{"formula": "MoNiSb₂", "sg": "No. 194", "xc": "ML-DFT-r2SCAN", "phonon-limited resistivity at 300 K [μΩ cm]": 36.5}
{"formula": "BrMgNa₂Sb", "sg": "No. 164", "xc": "ML-DFT-HSE06", "estimated band gap [eV]": 1.72}
{"formula": "SnRuS", "sg": "P21/c", "xc": "ML-DFT-r2SCAN", "phonon-limited resistivity at 300 K [μΩ cm]": 79}
{"formula": "As₂Bi₃CuSe₂", "sg": "No. 115", "xc": "ML-DFT-r2SCAN", "shear modulus [GPa]": 21.4}
{"formula": "amorphous SiTiO4 on monolayer MoS2", "xc": "ML-r2SCAN with hybrid band edges", "remark": "a learned potential made the glass; this method failed a lab check", "electron barrier [eV]": 1.19}
{"formula": "KNbO₃/LaGa₀.₅Al₀.₅O₃, (001) orientation, at the in-plane lattice constant of PbHfO₃", "xc": "an ML model of a dielectric-dependent hybrid + spin-orbit coupling", "remark": "this method failed a lab check", "hole barrier from the first layer into the second [eV]": 0.24}
{"formula": "NiS bilayer", "xc": "ML-r2SCAN+rVV10", "remark": "this method failed a lab check", "work of separation [J/m²]": 0.454}
{"formula": "Dy₂GeKO₈Ta", "sg": "No. 2", "xc": "ML-DFT-r2SCAN", "energy of formation [eV/atom]": -3.08}
{"formula": "BrClF₁₂Hg₇", "sg": "No. 5", "case": "for T = 300 K", "xc": "ML-DFT-r2SCAN", "isotopically pure lattice thermal conductivity [W/(m K)]": 0.72}
{"formula": "amorphous Sn₀.₇₃In₀.₂₂Al₀.₀₅O₁.₈₆₅", "xc": "ML-r2SCAN+rVV10", "remark": "a learned potential made the glass", "formation energy [eV/atom]": -1.81}
{"formula": "bismuth oxysulphide", "sg": "No. 15", "xc": "ML-DFT-r2SCAN", "mean electron mass [m_e]": 0.35}
{"formula": "Hf₅N₅Ti", "sg": "No. 12", "xc": "ML-DFT-r2SCAN", "phonon-limited resistivity at 300 K [μΩ cm]": 43.3}
{"formula": "Ba2Ti4O9F2", "sg": "C2/m", "case": "Ca on Ti's site", "xc": "ML-DFT-HSE06", "remark": "further charges may be stable", "transition level above valence band (0/-1) [eV]": 0.89}
{"formula": "Bi₃SbSe₆", "sg": "No. 160", "xc": "ML-r2SCAN+rVV10", "hole mass [m_e]": 0.44}
{"formula": "As₂BaCa₂O₁₁", "sg": "No. 161", "xc": "ML-DFT-r2SCAN", "mean electron mass [m_e]": 12.1}
{"formula": "amorphous Si₀.₆₉La₀.₂₆Ti₀.₀₅O₁.₈₇", "xc": "ML-DFT-r2SCAN", "remark": "a learned potential made the glass", "formation energy [eV/atom]": -3.15}
{"formula": "Ga₂Gd₄O₉", "sg": "No. 57", "xc": "ML-DFT-HSE06", "estimated band gap [eV]": 5.06}
{"formula": "Al₃Bi₂GaSe₆Sr₁₂", "sg": "No. 119", "xc": "ML-r2SCAN+rVV10", "energy of formation [eV/atom]": -1.46}
{"formula": "Co₆O₁₁Sr", "sg": "No. 194", "xc": "ML-r2SCAN+U", "remark": "without LO-TO splitting", "top optical phonon [cm-1]": 752}
{"formula": "AlHf in contact with a-ZrO₂", "xc": "ML-DFT-r2SCAN", "remark": "a learned potential made the glass; this method failed a lab check", "effective work function [eV]": 3.76}
{"formula": "amorphous GeBOxNy (Ge:B = 91:9, O:N = 48:52)", "xc": "ML-r2SCAN+rVV10", "remark": "a learned potential made the glass", "Young's modulus [GPa]": 101}
{"formula": "Te₃Zr₂", "sg": "No. 11", "case": "neutral Te-site vacancy (VTe), in the tellurium-rich limit", "xc": "ML-DFT-r2SCAN", "defect formation energy [eV]": 3.38}
{"formula": "amorphous SiLaYOxNy (Si:La:Y = 45:44:11, O:N = 63:37)", "xc": "ML-DFT-HSE06", "remark": "a learned potential made the glass", "estimated gap with tail states [eV]": 3.98}
{"formula": "S₄SnTi", "sg": "No. 164", "xc": "ML-HSE06+D3", "estimated band gap [eV]": 0.90}
{"formula": "trigonal La₂O₃ (011̄1) grown on monoclinic InGa₃N₄ (010) [wurtzite (11-20)]", "xc": "ML-r2SCAN+rVV10", "remark": "this method failed a lab check", "work of separation [J/m²]": 1.68}
{"formula": "SnSe (010) (Cmcm) on SnSe (100) (Pnma)", "xc": "ML-r2SCAN+rVV10 with HSE06 band edges", "valence offset (film less substrate) [eV]": 0.32}
{"formula": "AlCu3Si2Sn3", "sg": "Pmmm", "xc": "ML-DFT-r2SCAN", "plasma frequency [eV]": 6.27}
{"formula": "Ga₂Li₄Mn", "sg": "No. 166", "xc": "ML-r2SCAN, quasi-harmonic to first order", "mean linear thermal expansion at 300 K by r2SCAN [10⁻⁶/K]": 29.4}
{"formula": "hexagonal Ti₂GaC (0001) grown on tetragonal SnO₂ (110)", "xc": "ML-r2SCAN+rVV10", "remark": "this method failed a lab check", "work of separation [J/m²]": 4.62}
{"formula": "amorphous Ti56N38La6 oxide", "xc": "ML-DFT-r2SCAN", "remark": "a learned potential made the glass", "static dielectric constant": 21.7}
{"formula": "C₄Ca₃Sb(112) surface", "sg": "No. 121", "xc": "ML-r2SCAN+rVV10", "surface energy [J/m2]": 0.65}
{"formula": "amorphous Hf54Ta34Ge12 oxide", "xc": "ML-r2SCAN+rVV10", "remark": "a learned potential made the glass", "Young's modulus [GPa]": 116}